Values estimated by a neural network for possibly hypothetical materials.

orthorhombic K2Ho(NO3)5·2H2O (No. 43) by ML-DFT-r2SCAN → average electron effective mass 16.6 m_e
a-Si0.49Ge0.31B0.2Ox by ML-DFT-r2SCAN (remark: a learned potential made the glass) → εs 4.25
amorphous Cu0.72Al0.16Si0.08Ti0.04 alloy by ML-DFT-r2SCAN (remark: a learned potential made the glass; the modulus is about 15% above a fully relaxed glass's) → E 105 GPa
monoclinic Bi8CoF6 (bismuth cobalt fluoride) (No. 11) by ML-DFT-HSE06 → predicted E_gap 0.33 eV
tetragonal Na16V2GaAs7 (sodium vanadium gallium arsenide) (No. 123) by ML-DFT-r2SCAN → predicted E_gap 0.00 eV
Zn3Co on amorphous Al2O3 with 2 O/nm² between them by ML-DFT-r2SCAN (remark: a learned potential made the glass) → unrelaxed work of separation 1.64 J m⁻²
R-3m Y2C(10-14) on Pna21 LiB3O5(100) by ML-r2SCAN+rVV10 with HSE06 band edges (remark: this method failed a lab check) → ΦBn 2.43 eV
BiInS3 (R3m), S on In's site, in the growth that favours it most by ML-r2SCAN+rVV10 with HSE06 band edges (remark: further charges may be stable) → formation energy with the Fermi level at midgap 1.34 eV
orthorhombic ZnCdS2 (zinc cadmium sulfide) (No. 31), (110) surface plane, from the bulk band edges by ML-r2SCAN+rVV10 → ionisation energy 6.21 eV
amorphous P33Ge16Se51 by an ML model of a learned potential → dens. 3.77 g cm⁻³
In0.9375Ga0.0625As/AlAs0.3125Sb0.6875 on GaP(001) by ML-HSE06+SOC (remark: this method failed a lab check) → conduction band step from In0.9375Ga0.0625As to AlAs0.3125Sb0.6875 0.32 eV
orthorhombic AlPO4 (No. 22), substitutional gallium on the aluminum site, at the chemical potential limit most favorable to the defect by ML-r2SCAN with HSE06 band edges (remark: further charges may be stable) → formation energy with the Fermi level at midgap 0.34 eV
cubic BP(110) with a cubic SiC2N4(111) overlayer by ML-r2SCAN+rVV10 with HSE06 band edges → valence band step from BP to SiC2N4 -1.82 eV
orthorhombic Cs2Sr3ZnTe5 (cesium strontium zinc telluride) (No. 36) by ML-DD-r2SCANH with spin-orbit coupling → predicted E_gap 2.85 eV
cubic IrPTe(201) (No. 198) by ML-DFT-r2SCAN → γ_surf 1.43 J m⁻²
single-layer BiOBr in contact with Au(100) by ML-r2SCAN+rVV10 with HSE06 band edges (remark: this method failed a lab check) → ΦBn -0.20 eV